Surrogate-model predictions

The S_Ta-V_Ta pair in bcc Ta was studied in surrogate r2SCAN, where its long-range migration barrier equals 1.09 eV.